Re3La on amorphous HfO2 was studied in ML-r²SCAN (remark: a learned potential made the glass), where its ideal work of separation with unrelaxed surfaces equals 2.8 J/m^2. Ga3Y on amorphous ZrO2 with 7 O/nm² between them was studied in ML-r²SCAN (remark: a learned potential made the glass), where its ideal work of separation with unrelaxed surfaces equals 3.3 J/m^2. crystalline Zr3MoC4 deposited on a-ZrO2 was studied in ML-r²SCAN (remark: a learned potential made the glass), where its ideal work of separation with unrelaxed surfaces equals 2.1 J/m^2. RhZn deposited on a-SiO2 was studied in ML-r²SCAN (remark: a learned potential made the glass), where its ideal work of separation with unrelaxed surfaces equals 0.4 J/m^2. Within ML-r²SCAN, crystalline MoNi deposited on a-Al2O3, interfacial oxygen 4.5 nm⁻² (remark: a learned potential made the glass) is found to have an ideal work of separation with unrelaxed surfaces of 2.1 J/m^2. crystalline NiZr deposited on a-ZrO2, interfacial oxygen 2 nm⁻² was studied in ML-r²SCAN (remark: a learned potential made the glass), where its ideal work of separation with unrelaxed surfaces equals 4.2 J/m^2. V3Lu deposited on a-Al2O3 was studied in ML-r²SCAN (remark: a learned potential made the glass), where its ideal work of separation with unrelaxed surfaces equals 3.4 J/m^2. crystalline TaZrN2 deposited on a-HfO2 was studied in ML-r²SCAN (remark: a learned potential made the glass), where its ideal work of separation with unrelaxed surfaces equals 1.2 J/m^2. Within ML-r²SCAN, largely disordered PdTi on amorphous ZrO2 with 2 O/nm² between them (remark: a learned potential made the glass) is found to have an ideal work of separation with unrelaxed surfaces of 4.2 J/m^2. HfMn on amorphous HfO2 with 2 O/nm² between them was studied in ML-r²SCAN (remark: a learned potential made the glass), where its ideal work of separation with unrelaxed surfaces equals 3.7 J/m^2. Ga3Pt deposited on a-ZrO2 was studied in ML-r²SCAN (remark: a learned potential made the glass), where its ideal work of separation with unrelaxed surfaces equals 0.9 J/m^2. Within ML-r²SCAN, Y3In deposited on a-SiO2 (remark: a learned potential made the glass) is found to have an ideal work of separation with unrelaxed surfaces of 2.8 J/m^2. Ir3Hf deposited on a-HfSiO4 was studied in ML-r²SCAN (remark: a learned potential made the glass), where its ideal work of separation with unrelaxed surfaces equals 1.8 J/m^2. HfMo deposited on a-SiO2 was studied in ML-r²SCAN (remark: a learned potential made the glass), where its ideal work of separation with unrelaxed surfaces equals 2.9 J/m^2. crystalline PtWC2 deposited on a-ZrO2, interfacial oxygen 2 nm⁻² was studied in ML-r²SCAN (remark: a learned potential made the glass), where its ideal work of separation with unrelaxed surfaces equals 2.8 J/m^2. Y3Cu deposited on a-HfO2 was studied in ML-r²SCAN (remark: a learned potential made the glass), where its ideal work of separation with unrelaxed surfaces equals 3.8 J/m^2. Within ML-r²SCAN, largely disordered TaAl deposited on a-SiO2 (remark: a learned potential made the glass) is found to have an ideal work of separation with unrelaxed surfaces of 1.9 J/m^2. Within ML-r²SCAN, BiY deposited on a-HfSiO4, interfacial oxygen 2 nm⁻² (remark: a learned potential made the glass) is found to have an ideal work of separation with unrelaxed surfaces of 1.9 J/m^2. largely disordered PtW deposited on a-ZrO2, interfacial oxygen 7 nm⁻² was studied in ML-r²SCAN (remark: a learned potential made the glass), where its ideal work of separation with unrelaxed surfaces equals 2.7 J/m^2. Within ML-r²SCAN, crystalline Hf3ZrN4 on amorphous ZrO2 (remark: a learned potential made the glass) is found to have an ideal work of separation with unrelaxed surfaces of 2.9 J/m^2. crystalline Mo3Ti on amorphous HfO2 with 2 O/nm² between them was studied in ML-r²SCAN (remark: a learned potential made the glass), where its ideal work of separation with unrelaxed surfaces equals 3.0 J/m^2. Within ML-r²SCAN, crystalline Ta3Si deposited on a-ZrO2 (remark: a learned potential made the glass) is found to have an ideal work of separation with unrelaxed surfaces of 3.5 J/m^2. Fe3Al deposited on a-HfO2, interfacial oxygen 4.5 nm⁻² was studied in ML-r²SCAN (remark: a learned potential made the glass), where its ideal work of separation with unrelaxed surfaces equals 3.2 J/m^2. Ru3Be deposited on a-HfSiO4 was studied in ML-r²SCAN (remark: a learned potential made the glass), where its ideal work of separation with unrelaxed surfaces equals 1.5 J/m^2. Within ML-r²SCAN, IrMo deposited on a-ZrO2 (remark: a learned potential made the glass) is found to have an ideal work of separation with unrelaxed surfaces of 3.0 J/m^2. MoSi3 deposited on a-Al2O3, interfacial oxygen 7 nm⁻² was studied in ML-r²SCAN (remark: a learned potential made the glass), where its ideal work of separation with unrelaxed surfaces equals 2.0 J/m^2. Within ML-r²SCAN, crystalline Mo3CoRh4 deposited on a-Al2O3 (remark: a learned potential made the glass) is found to have an ideal work of separation with unrelaxed surfaces of 2.0 J/m^2. crystalline Mo3CoN4 deposited on a-HfO2 was studied in ML-r²SCAN (remark: a learned potential made the glass), where its ideal work of separation with unrelaxed surfaces equals 2.1 J/m^2. largely disordered La3Ni on amorphous Al2O3 with 7 O/nm² between them was studied in ML-r²SCAN (remark: a learned potential made the glass), where its ideal work of separation with unrelaxed surfaces equals 3.1 J/m^2. Within ML-r²SCAN, Zr3Pd deposited on a-HfSiO4, interfacial oxygen 2 nm⁻² (remark: a learned potential made the glass) is found to have an ideal work of separation with unrelaxed surfaces of 2.6 J/m^2. Within ML-r²SCAN, Ti3Nb deposited on a-HfO2, interfacial oxygen 2 nm⁻² (remark: a learned potential made the glass) is found to have an ideal work of separation with unrelaxed surfaces of 3.9 J/m^2. Within ML-r²SCAN, crystalline PtTc deposited on a-Al2O3, interfacial oxygen 4.5 nm⁻² (remark: a learned potential made the glass) is found to have an ideal work of separation with unrelaxed surfaces of 1.8 J/m^2.